Estimated by a model fitted to DFT

[ML-estimated r2SCAN+rVV10] P63/mmc Ta2AlC(0001) on P-6m2 WC(10-11): ideal work of separation (W_sep) = 5.66 J m⁻²